Learned estimates of DFT results for known or invented materials

ML-HSE06 hybrid DFT run on Ba2Ta2O7 (space group P-1) finished: estimated band gap = 5.91 eV